## rock-salt NaI(100) deposited on tetragonal Pd₄Se(001), lattice match 2
ML-r2SCAN+rVV10 results
minimum interfacial distance: 2.70 angstrom

## cubic ScPt(110) deposited on pyrochlore Ca₂Nb₂O₇(110)
ML-r2SCAN+rVV10 results
minimum interfacial distance: 1.96 angstrom

## orthorhombic Nb₅B₆(010) deposited on tetragonal Pr₂O₂Te(101)
ML-r2SCAN+rVV10 results
minimum interfacial distance: 2.10 angstrom

## orthorhombic MgSiN₂(010) deposited on cubic KHgF₃(100)
ML-r2SCAN+rVV10 results
minimum interfacial distance: 1.66 angstrom

## Cmcm Ca3VN3(010) on Pmn21 Cu3PSe4(010)
ML-r2SCAN+rVV10 results
minimum interfacial distance: 1.98 angstrom

## cubic PtAl(100) deposited on trigonal ZrS₂(0001)
ML-r2SCAN+rVV10 results
minimum interfacial distance: 2.37 angstrom

## hexagonal WN(0001) deposited on cubic InP(110)
ML-r2SCAN+rVV10 results
minimum interfacial distance: 2.33 angstrom

## tetragonal Ti₄O₅(101) deposited on fcc Au(111)
ML-r2SCAN+rVV10 results
minimum interfacial distance: 2.62 angstrom

## rock-salt NaI(100) deposited on tetragonal AgYTe₂(100), lattice match 2
ML-r2SCAN+rVV10 results
minimum interfacial distance: 3.30 angstrom

## zircon-type GdVO₄(100) deposited on cubic SiC₂N₄(110)
ML-r2SCAN+rVV10 results
minimum interfacial distance: 1.77 angstrom

## tetragonal SrHCl(001) deposited on cubic Sc₄C₃(100)
ML-r2SCAN+rVV10 results
minimum interfacial distance: 2.61 angstrom

## fcc Au(111) deposited on cubic SiGe(110)
ML-r2SCAN+rVV10 results
minimum interfacial distance: 2.41 angstrom

## C2/c ZrMo2O8(001) on F-43m AlAs(110)
ML-r2SCAN+rVV10 results
minimum interfacial distance: 1.80 angstrom

## cubic PbTe(100) deposited on trigonal SiO₂(011̄1)
ML-r2SCAN+rVV10 results
minimum interfacial distance: 2.23 angstrom

## C2/c Nb2O5(001) on R-3c InBO3(10-11)
ML-r2SCAN+rVV10 results
minimum interfacial distance: 2.04 angstrom

## cubic Li₃Sb(110) deposited on fcc Cu(100)
ML-r2SCAN+rVV10 results
minimum interfacial distance: 2.47 angstrom

## Cmcm Gd3NbO7(100) on Pnma LaAsTe(001)
ML-r2SCAN+rVV10 results
minimum interfacial distance: 2.27 angstrom

## trigonal MgBr₂(0001) deposited on cubic C(100), lattice match 3
ML-r2SCAN+rVV10 results
minimum interfacial distance: 3.30 angstrom

## tetragonal Bi₂O₂Se(101) deposited on cubic Sc₂O₃(110)
ML-r2SCAN+rVV10 results
minimum interfacial distance: 2.05 angstrom

## tetragonal InGaAs₂(001) [zincblende (100)] deposited on cubic NaF(100), lattice match 2
ML-r2SCAN+rVV10 results
minimum interfacial distance: 2.16 angstrom

## I4/mcm Co2B(110) on Fm-3m MgS(100)
ML-r2SCAN+rVV10 results
minimum interfacial distance: 2.33 angstrom

## cubic LaPb₃(110) deposited on tetragonal BaTiO₃(210)
ML-r2SCAN+rVV10 results
minimum interfacial distance: 2.33 angstrom

## Fm-3m LaTe(100) on Fm-3m RbBr(100)
ML-r2SCAN+rVV10 results
minimum interfacial distance: 3.31 angstrom

## hexagonal TaS₂(0001) deposited on orthorhombic Ca₂SnO₄(010)
ML-r2SCAN+rVV10 results
minimum interfacial distance: 2.39 angstrom

## orthorhombic ZrSi(111) deposited on cubic SrS(100)
ML-r2SCAN+rVV10 results
minimum interfacial distance: 2.59 angstrom

## Fd-3m C(100) on C2/c Ta2O5(110)
ML-r2SCAN+rVV10 results
minimum interfacial distance: 1.39 angstrom

## zinc-blende ZnTe(110) deposited on antiperovskite Na₃OCl(110)
ML-r2SCAN+rVV10 results
minimum interfacial distance: 1.97 angstrom

## trigonal Sb₂Te(0001) deposited on trigonal Zr₅Te₆(112̄0), lattice match 2
ML-r2SCAN+rVV10 results
minimum interfacial distance: 2.86 angstrom

## orthorhombic SrZnO₂(001) deposited on rhombohedral PdCoO₂(011̄2)
ML-r2SCAN+rVV10 results
minimum interfacial distance: 1.90 angstrom

## Fm-3m Pb(110) on I-43m Li3NbO4(110)
ML-r2SCAN+rVV10 results
minimum interfacial distance: 2.55 angstrom

## Fm-3m LaS(100) on P-4m2 CdZnTe2(100) [zincblende (110)], fit 3
ML-r2SCAN+rVV10 results
minimum interfacial distance: 3.15 angstrom

## tetragonal PrOI(001) deposited on cubic ZnSe(100)
ML-r2SCAN+rVV10 results
minimum interfacial distance: 3.26 angstrom